Output of a DFT surrogate for possibly hypothetical materials (not calculations).

CsYbS2 [P6_3/mmc] by ML-r²SCAN+rVV10 → dip reflectance 10.2 %
La6Hg23Te [Fm-3m] by ML-r2SCAN → dip reflectance 51.7 %
Zr4Al10Ga5Ir2 [P63/mmc] by ML-r2SCAN → dip reflectance 50.7 %
La4Eu2Mn6GaCu19Sb14 [I-42d] by ML-r²SCAN+rVV10 → dip reflectance 45.3 %
Zr2CrPd [P4/mmm] by ML-r2SCAN → dip reflectance 46.6 %
Si3As3Pd5 [Fm-3m] by ML-r2SCAN → dip reflectance 50.9 %
Sr6Ti3Ir3PdO10 [P-4m2] by ML-r2SCAN → dip reflectance 23.6 %
TaMn2CoSb2Pd10 [Fm-3m] by ML-r2SCAN → dip reflectance 52.0 %